double perovskite NiMnIn2O6(11-2) slab, from the bulk band edges by ML-DFT-HSE06 → IP 7.22 eV
LiBaSb (Pnma), (021) surface, from the bulk band edges by ML-r²SCAN+rVV10 → IP 3.07 eV
Ba5Te2As2 (Cmce), (100) surface, from the bulk band edges by ML-r²SCAN+rVV10 → IP 4.22 eV
Gd2W2O9(101) slab (Pbcn), from the bulk band edges by ML-DFT-HSE06 → IP 8.23 eV
Se (R-3), (11-20) surface, from the bulk band edges by ML-r²SCAN+rVV10 → IP 5.28 eV
La7S6Cl9(100) slab (P2/c), from the bulk band edges by ML-DFT-HSE06 → IP 6.16 eV
MgGa2SnN4(001) slab (I-42m), from the bulk band edges by ML-DFT-r2SCAN → IP 5.10 eV
gadolinium aluminium garnet(01-17) slab (P-3m1), from the bulk band edges by ML-DFT-HSE06 → IP 7.67 eV
Y2Sn4CN6(011) slab (P21/c), from the bulk band edges by ML-DFT-r2SCAN → IP 4.74 eV
barium zinc oxide(101) slab (Pnma), from the bulk band edges by ML-DFT-r2SCAN → IP 4.00 eV
BaCsScTe3 (P21/m), (10-1) surface, from the bulk band edges by ML-r²SCAN+rVV10 → IP 3.39 eV
Ag2CdSiTe2Se2 (C2), (100) surface, from the bulk band edges by ML-r²SCAN+rVV10 → IP 4.98 eV
Ra3Co2Ni3As2O15(100) slab (Pmn21), from the bulk band edges by ML-DFT-r2SCAN → IP 5.18 eV
strontium zincate(0001) slab (R-3m), from the bulk band edges by ML-DFT-r2SCAN → IP 4.43 eV
Ag2Hg2SiSeS4 (C2), (20-3) surface, from the bulk band edges by ML-DFT-r2SCAN → IP 5.84 eV
lead monosulfide(111) slab (Cmcm), from the bulk band edges by ML-DFT-HSE06 → IP 5.14 eV